| crystal | symmetry | functional | maximum plasma frequency [eV] |
|---|---|---|---|
| orthorhombic CuGaIr2 | Amm2 | ML-DFT-r2SCAN | 6.44 |